Surrogate-model predictions

When a vacancy of Mg next to interstitial F in MgO (space group Fm-3m) is calculated with ML-estimated HSE, the pair binding energy (Vac_{Mg}′ + Fᵢ× ⇌ (Vac_{Mg}-Fᵢ)′, energy released on pairing) is 2.58 eV. We ran ML-HSE on a Ga substitutional on Zr neighboring a Na substitutional on Zr (GaZr–NaZr) in baddeleyite (zirconium dioxide) and found that its pair binding energy (Ga_{Zr}′ + Na_{Zr}′′′ ⇌ (Ga_{Zr}-Na_{Zr})′′′′, energy released on pairing) is -0.18 eV.